Surrogate-model predictions for known or invented materials (not first-principles results)

With ML-r2SCAN+rVV10, we obtain for C14H28N2O12Ga [P21, No. 4] an elastic constant (C11) of 32 GPa.

With ML-r2SCAN, we obtain for CsNi6Pd9S2 [P-3] an elastic constant (C11) of 149 GPa.

With ML-r2SCAN, we obtain for BaCuPtSi2 [I-4m2] an elastic constant (C11) of 145 GPa.

With ML-r2SCAN, we obtain for Zn3LiAg2 [P-3m1, No. 164] an elastic constant (C11) of 147 GPa.

Calculations on La5YAs6 [C2/m, No. 12] with ML-r2SCAN yield an elastic constant (C11) of 130 GPa.

Calculations on Al3ZnIr4 [P4/mmm, No. 123] with ML-r2SCAN yield an elastic constant (C11) of 427 GPa.

Calculations on InGeSiSb [Cc, No. 9] with ML-r2SCAN yield an elastic constant (C11) of 108 GPa.

Calculations on Mg7Zr4Ti2N14 [C2/m, No. 12] with ML-r2SCAN yield an elastic constant (C11) of 353 GPa.

Calculations on NaYTe2O8 [Cmmm, No. 65] with ML-r2SCAN yield an elastic constant (C11) of 316 GPa.

Calculations on K12As4Se9S3 [P-1, No. 2] with ML-r2SCAN+rVV10 yield an elastic constant (C11) of 33 GPa.

Calculations on CaPd7Si2 [I4/mmm, No. 139] with ML-r2SCAN yield an elastic constant (C11) of 203 GPa.

With ML-r2SCAN+rVV10, we obtain for C14H28N2O12Ni [P-1] an elastic constant (C11) of 33 GPa.

With ML-r2SCAN+rVV10 and r2SCAN, we obtain for C2H2SrO4 [P42/mmc] an elastic constant (C11) of 94 GPa.

With ML-r2SCAN, we obtain for MnSnS2 [Pna21, No. 33] an elastic constant (C11) of 54 GPa.

With ML-r2SCAN+rVV10, we obtain for CsAg2VO4 [I-42m, No. 121] an elastic constant (C11) of 97 GPa.

With ML-r2SCAN, we obtain for Ta6AlGe [P4/mmm] an elastic constant (C11) of 261 GPa.

With ML-r2SCAN, we obtain for BaLaSb [P4/nmm] an elastic constant (C11) of 56 GPa.

Calculations on Sr2Fe3F10 [P21/c, No. 14] with ML-r2SCAN+U yield an elastic constant (C11) of 106 GPa.

With ML-r2SCAN, we obtain for Y3Pd4In [P4/mmm] an elastic constant (C11) of 144 GPa.

Calculations on SiSNiN4 [R3, No. 146] with ML-r2SCAN yield an elastic constant (C11) of 273 GPa.

Calculations on Mg6IrZn2 [P-62m, No. 189] with ML-r2SCAN yield an elastic constant (C11) of 113 GPa.

Calculations on Ba3Sr2Ca4N6 [I4/mmm, No. 139] with ML-r2SCAN yield an elastic constant (C11) of 97 GPa.

Calculations on zirconium(IV) iodide [C2/c, No. 15] with ML-r2SCAN+rVV10 yield an elastic constant (C11) of 18 GPa.

Calculations on Sc4RuAl2 [R-3m, No. 166] with ML-r2SCAN yield an elastic constant (C11) of 146 GPa.